At the ML-r²SCAN+rVV10 and r²SCAN level, SrSc2Te4 [I-42d, no. 122] shows a max. e31,f (clamped film) of 0.50 C/m2.

According to ML-HSE, the (010) face of Al3OF7 [Pmn2_1, no. 31] (from the bulk band edges) has an electron affinity χ of 2.99 eV.